Approximate values from a learned model for materials that may not exist (not calculations):

When amorphous Cu20Ge14Sb19Se47 is calculated with ML-r²SCAN (remark: a learned potential made the glass), the static dielectric constant is 20.1.

When Zn4MgSr6Se3O20 [R-3m, No. 166] is calculated with ML-r²SCAN and r²SCAN+rVV10, the ε(0) is 18.3.

When the (301) surface of Cr2Sn5Sb2Te9 [Im-3] is calculated with ML-r²SCAN, the surface energy γ is 0.30 J/m2.

When Ge/Mn site exchange in Ti2Ge3Mn [C2221, No. 20] (charge: 0) is calculated with ML-r²SCAN, the E_f (close antisite pair) is 1.30 eV.